Surrogate-model predictions

orthorhombic Ni₂Si(001) on cubic Ag(111) by ML-r²SCAN+rVV10 => ideal work of separation 2.48 J/m^2
cubic HfIr₃(100) on cubic Cu₃TaS₄(100) by ML-r²SCAN+rVV10 (remark: this method failed a lab check: work of separation) => ideal work of separation 1.96 J/m^2
cubic Cs₂PbCl₆(100) on tetragonal Cu₂ZnGeS₄(001) by ML-r²SCAN+rVV10 => ideal work of separation 0.28 J/m^2
tetragonal Hf₃Ge₂(100) on tetragonal Zr₃GeO₈(001) by ML-r²SCAN+rVV10 (remark: this method failed a lab check: work of separation) => ideal work of separation 2.92 J/m^2
cubic TiW(100) [bcc (100)] on tetragonal Zr₂Si(001) by ML-r²SCAN+rVV10 => ideal work of separation 4.41 J/m^2
cubic Ca(110) on cubic ThRh₃(111) by ML-r²SCAN+rVV10 => ideal work of separation 2.35 J/m^2
Fm-3m K2SiF6(111) on P63mc GaN(0001)B by ML-r²SCAN+rVV10 => ideal work of separation 0.69 J/m^2
Nb₂C(011̄1)/Sr(001) interface by ML-r²SCAN+rVV10 (remark: this method has passed no lab check, and failed one on pairs that react) => ideal work of separation 1.64 J/m^2
tetragonal RuO₂(110) on cubic AlSb(100) by ML-r²SCAN+rVV10 (remark: this method failed a lab check: work of separation) => ideal work of separation 2.38 J/m^2
Pbam Ru5Si3(010) on P4/nmm CuMnAs(001) by ML-r²SCAN+rVV10 => ideal work of separation 3.68 J/m^2
hexagonal MnSb(101̄0) on rhombohedral CuCrO₂(11̄02) by ML-r²SCAN+rVV10 (remark: this method failed a lab check: work of separation) => ideal work of separation 0.77 J/m^2
Pnma IrSi(011) on R-3m CaCN2(01-12) by ML-r²SCAN+rVV10 (remark: this method failed a lab check: work of separation) => ideal work of separation 1.46 J/m^2